Neural-network predictions.

ML-r²SCAN run on PuYC2 (No. 166) finished: formation energy = -0.33 eV atom⁻¹
ML-r²SCAN run on InCoSb6 (C2/m) finished: formation energy = -0.03 eV atom⁻¹
ML-GGA-PBEsol run on HfTiTa2Mo2Ag2 (No. 65) finished: formation energy = -0.04 eV atom⁻¹
ML-r²SCAN run on InZr2HfN5 (Pmn21) finished: formation energy = -1.41 eV atom⁻¹
ML-r²SCAN run on MnCuAl2 (No. 123) finished: formation energy = -0.27 eV atom⁻¹
ML-r²SCAN run on HfNb4Sb13N3 (No. 149) finished: formation energy = -0.41 eV atom⁻¹
ML-r²SCAN run on La2Co5B4 (Fmmm) finished: formation energy = -0.34 eV atom⁻¹
ML-r²SCAN run on Pd8AlGe2 (No. 12) finished: formation energy = -0.51 eV atom⁻¹
ML-r²SCAN run on Sr2ZnGaAg12Sn5Au9 (R32) finished: formation energy = -0.18 eV atom⁻¹
ML-r2SCAN+rVV10 run on C14H8Cl2N2O (No. 2) finished: formation energy = -0.03 eV atom⁻¹
ML-r²SCAN run on Mg4Bi2Zn2Ga (No. 2) finished: formation energy = -0.09 eV atom⁻¹
ML-r²SCAN run on Zr2CoRh5 (P4/mmm) finished: formation energy = -0.61 eV atom⁻¹